Task: estimate the ML-r²SCAN result for Hf2Ir3Ni3 (P6_3/mmc, No. 194).
Answer: G 116 GPa

Task: estimate the ML-r2SCAN+rVV10 result for Al3Cu2In3Zn16 (P-4m2, No. 115).
Answer: G 36.8 GPa

Task: estimate the ML-r²SCAN result for Ga7Pt2 (P-3m1, No. 164).
Answer: G 26.4 GPa

Q: What does ML-r2SCAN+U give for C12H18N2O2 (P2_1/c, No. 14)?
A: The G is 5.7 GPa.